Estimated by a model fitted to DFT

polar orthorhombic HfO2, Sn on Hf's site next to interstitial O / estimated HSE06 / binding energy for all-neutral constituents 0.11 eV